In place of calculations or measurements, all entries below give a machine-learned model's estimate of what the named method would yield. Some random noise has been added.

Applied to the Bi_Si substitutional defect at the junction of Ba0.8La0.2O1.1 and Si (001) (remark: an idealized interface; a learned potential made the glass), ML-predicted r2SCAN gives the dopant segregation energy as about -0.4 eV.
Note that the ML-predicted r2SCAN relaxed work of separation (cost per unit area of detaching the film, with the impurity on the more favourable face) for Al (111) on TaB (101) with 5.9e14 N atoms per square centimetre between them (remark: not checked against measurements) is 2.4 J m-2.
The value we adopt for the ML-predicted r2SCAN relaxed work of separation of the Pd (001)/VB (101) interface after the addition of 7.4e14 S atoms per square centimetre (remark: not checked against measurements) is about 1.3 J m-2.
Within ML-predicted HSE06, the interstitial trapping energy (energy before capture minus energy after, neutral charge states throughout) for a vacancy with one Al on neighbouring lattice sites in diamond-cubic Ge (Fd-3m) after capturing an extra Cl atom between lattice sites comes to 3.1 eV.
